ML-r2SCAN predicts that BaMgAuAl2 (Imm2) has a Drude plasma energy ħΩ_p of 4.43 eV.